| compound | space group | case | theory | result |
|---|---|---|---|---|
| rhombohedral HfNa₂Cl₆ | R-3 | - | ML-DFT-HSE06 | predicted band gap 5.5 eV |
| orthorhombic SnPdPt | Imm2 | - | ML-r²SCAN+rVV10 | bulk modulus 173 GPa |
| monoclinic Ba₃As₁₄(010)/trigonal SiO₂(10-10) junction | - | - | ML-r²SCAN+rVV10 with HSE06 band edges | valence offset (film less substrate) 4.0 eV |
| monoclinic Tb₅O₁₀S₂Cl₃ | C2/m | migration of the chlorine vacancy, ion charge: -1, path: the easiest | ML-HSE06 on a learned potential's paths | migration barrier 0.8 eV |